# ML estimates for real and hypothetical materials (not simulated directly)

Within ML-r²SCAN, SrAu2Co2 (P21/m) is found to have a DOS at E_F with SOC of 0.472 per eV per atom.